amorphous La94Al6 oxide
functional: ML-r2SCAN with HSE06's shift
remark: a learned potential made the glass; this method failed a lab check
estimated Tauc band gap: 4.93 eV